Machine-learning estimates for real and hypothetical materials.

Calculations on tetragonal ordered Mg₀.₂₅Zn₀.₇₅S (I4/mmm) with ML-DFT (PBEsol) yield a bulk modulus of 94 GPa.
Calculations on non-crystalline Si₁₆As₁₁S₃₃Se₄₀ with ML-r2SCAN+D3 (remark: a learned potential made the glass) yield a formation energy of -0.25 eV/atom.
Calculations on monoclinic PrMoO₄ (C2/c) with ML-r2SCAN+U yield a mean electron effective mass of 1.89 m_e.
With ML-HSE06 with spin–orbit coupling, we obtain for the interface of AlAs with Al₀.₃₇₅Ga₀.₆₂₅As₀.₉₃₇₅Sb₀.₀₆₂₅, coherently strained to (110)-oriented GaAs (remark: this method failed a lab check) a hole barrier from the first layer into the second of -0.51 eV.
Calculations on rhombohedral CsLaTe₂ (0001) (R3̄m) (from the bulk band edges) with ML-hybrid DFT (HSE06) yield an ionization energy of 2.22 eV.
Calculations on orthorhombic Cr₃NiHg₃As₂F₂₆ (121) (Pccm) (from the bulk band edges) with ML-r2SCAN+U yield an ionization energy of 8.44 eV.
With ML-DFT (r2SCAN), we obtain for monoclinic NaLuAs₂O₇ (C2) (temperature: 300) a mean lattice thermal conductivity with one isotope of each element at 300 K by the Boltzmann equation in r2SCAN of 1.47 W/(m K).
Calculations on the fcc Al (111)/cubic PdCu₃ (110) interface with ML-r2SCAN+rVV10 (remark: this method failed a lab check) yield a work of separation of 3.64 J/m².
With ML-DFT (r2SCAN), we obtain for a dilute Zr solute in Mg (P63/mmc) a heat of solution from its element of 0.62 eV.
With ML-DFT (r2SCAN), we obtain for InNbTeO5(TeO3) (Pca21) a static dielectric constant of 34.7.
Calculations on cubic YbMgNiH₄ (P2₁3) with ML-DFT (r2SCAN) yield a formation energy of -0.47 eV/atom.
With ML-DFT (r2SCAN), we obtain for orthorhombic HgIrZr₂ (Amm2) a formation energy of -0.60 eV/atom.
With ML-DFT (r2SCAN), we obtain for the Mo₂C/BAs (001) interface an interface energy of 1.69 J/m².
Calculations on Ba5Ca3PbO9 (P-1) with ML-DFT (r2SCAN) yield a predicted band gap of 2.64 eV.
With ML-r2SCAN+rVV10, we obtain for Ta2NbSe2S4 (Cmcm) a shear modulus of 29.3 GPa.
Calculations on CsRbGeBr4 (I4mm) with ML-hybrid DFT (HSE06) yield a predicted band gap of 1.50 eV.
With ML-HSE06+D3, we obtain for orthorhombic BaCuPo₂ (Pnma) a predicted band gap of 0.00 eV.
Calculations on tetragonal BaMg₃Al₂Cu₂ (I4/m) with ML-DFT (r2SCAN) yield a plasma frequency of 3.86 eV.
With ML-DFT (r2SCAN), we obtain for orthorhombic VZn (Cmme) a predicted band gap of 0.00 eV.
With ML-r2SCAN+U and PBEsol+U, we obtain for rhombohedral MgFeO₂ (R3̄m) an electronic permittivity of 4.35.
Calculations on CsTbAs2S7 (C2) with ML-r2SCAN+rVV10 yield a formation energy of -0.90 eV/atom.
With ML-hybrid DFT (HSE06), we obtain for triclinic Na₂Tl₂SeS₃O₁₄ (P1̄) an electronic permittivity of 2.66.
Calculations on orthorhombic EuAg₂SiS₄ (I222) with ML-DFT (r2SCAN) yield a shear modulus of 20.3 GPa.
With ML-DFT (r2SCAN), we obtain for Sr3B2O5Te (P21/m) a static dielectric constant of 9.9.
Calculations on hexagonal Zn₃InGaN₄ (P6₃cm) with ML-DFT (r2SCAN) yield a bulk modulus of 155 GPa.
With ML-DFT (r2SCAN), we obtain for rhombohedral calcium dioxide (011̄2) (R3̄) an ionization energy of 4.45 eV.
With ML-r2SCAN+rVV10, we obtain for a film of Al₃Sc (111) on LaGaO₃ (100) (remark: this method failed a lab check) a work of separation of 1.69 J/m².
Calculations on the palmierite-type Ba₃V₂O₈ (011̄2)/orthorhombic Mo₂C (101) interface with ML-r2SCAN+rVV10 (remark: this method failed a lab check) yield a work of separation of 1.61 J/m².
Calculations on SrBr2 (P-62m) with ML-hybrid DFT (HSE06) yield a predicted band gap of 5.28 eV.
Calculations on F_Se in monoclinic Sr₆SeS₅ (C2/m) (defect formation energy minimized over growth conditions) with ML-r2SCAN+rVV10 with HSE06 band edges (remark: further charges may be stable) yield a formation energy with Fermi level in mid gap of -0.43 eV.
Calculations on Al_Be in cubic beryllium telluride (F4̄3m) (defect formation energy minimized over growth conditions) with ML-r2SCAN with HSE06 band edges (remark: further charges may be stable) yield a formation energy with Fermi level in mid gap of 0.69 eV.
With ML-DFT (r2SCAN), we obtain for triclinic Ca₃CdSe₂S₂ (P1) a mean lattice thermal conductivity with one isotope of each element at 300 K by the Boltzmann equation in r2SCAN of 2.49 W/(m K).